Compound, Symmetry, Case, Functional, Remark, Result
ordered InAs0.5P0.5, "I-42d, No. 122", "(As_In + In_As) defect complex, charge: 0", ML-r2SCAN+rVV10, -, total energy change on exchanging the positions of two nearby atoms 3.10 eV
CuPaSe3, Cmcm, (130) surface, ML-r²SCAN, -, WF 4.92 eV
Ta3B4 deposited on 4H-SiC (000-1), -, -, ML-r2SCAN with HSE06 band edges, this method failed a lab check, electron injection barrier 0.88 eV
amorphous SiO2/HfO2 with an oxide layer of 75% Bi and 25% Cs, -, -, ML-r²SCAN, a learned potential made the glass; this method failed a lab check; the HfO2 is largely crystalline, change in threshold voltage -1.211 V
Ag3Sb deposited on GaN (000-1), -, -, ML-r2SCAN with HSE06 band edges, this method failed a lab check, electron injection barrier 2.21 eV
Si0.65625Ge0.3125Sn0.03125/Al0.875Ga0.125As0.9375P0.0625 on Si0.25Ge0.75(001), -, -, ML-HSE06 with spin–orbit coupling, this method failed a lab check, VBO (first layer − the second layer) 0.60 eV
LaTmO3, Pnma, -, ML-DD-RSH-CAM with spin-orbit coupling, 4f levels left out, predicted E_gap 7.77 eV
AgZn2YTe4, "I-42m, No. 121", point defect Zn_{Y}, ML-r2SCAN+rVV10 with HSE06 band edges, further charges may be stable, (-1/0) CTL above the VBM 0.16 eV
Zr3Co8Br, "R3m, No. 160", -, ML-r²SCAN, -, shear modulus μ 42.3 GPa
GaSe (0001) [P6_3/mmc]/MoSe2 (0001) [P6_3/mmc] heterointerface, -, -, ML-r2SCAN+rVV10 with HSE06 band edges, -, VBO (film − the substrate) -0.14 eV
MnGa16Fe4Co3, "P-1, No. 2", -, ML-r²SCAN, -, bulk modulus B0 105 GPa
Sr3AlSn3, "R-3m, No. 166", -, ML-r²SCAN, -, E_f -0.63 eV per atom
Cs2Be3Mn2F12, "P2_13, No. 198", -, ML-r2SCAN+U, -, me* 0.56 mₑ
(02-21)-oriented elemental selenium surface, "P3_121, No. 152", -, ML-r²SCAN, -, r2SCAN Ead(OH) 0.89 eV
BaSrY2S5, Pnnm, -, ML-r²SCAN, -, E_f -2.45 eV per atom
GeMoRh3Au4O10, "I4mm, No. 107", -, ML-r²SCAN, -, E_f -0.90 eV per atom